Machine-learning estimates, not calculations

ML-HSE06 run on m-zirconium dioxide, La_Zr–N_i complex finished: binding energy (positive if they attract) (La_Zr(-1) + N_i(+1) → La_Zr–N_i(0)) = 0.7 eV
ML-estimated HSE06 run on diamond cubic Si (space group Fd-3m), F on Si's site next to interstitial Cl finished: binding energy (positive if they attract) (F_Si(0) + Cl_i(+1) → F_Si–Cl_i(+1)) = 2.21 eV
ML-HSE06 run on 4H-silicon carbide, Ge_C–Ge_Si complex finished: binding energy (positive if they attract) (Ge_C(+1) + Ge_Si(0) → Ge_C–Ge_Si(+1)) = -0.01 eV
surrogate HSE06 run on monoclinic hafnia (space group P21/c), Ba_Hf–N_i complex finished: binding energy (positive if they attract) (Ba_Hf(0) + N_i(+3) → Ba_Hf–N_i(+3)) = 1.14 eV
ML-HSE06 run on α-quartz SiO2 (space group P3221), vacancy of O next to interstitial H finished: binding energy (positive if they attract) (v_O(0) + H_i(0) → v_O–H_i(0)) = 1.08 eV